Surrogate-model predictions

formula	method	remark	work of separation [J/m²]
HfIr3 (100) grown on OsAl2 (110)	surrogate r²SCAN+rVV10	this method failed a lab check: work of separation	5
Mo (110)/MgAl2O4 (001) interface	surrogate r²SCAN+rVV10	this method failed a lab check: a work of adhesion's change between two substrates	1.2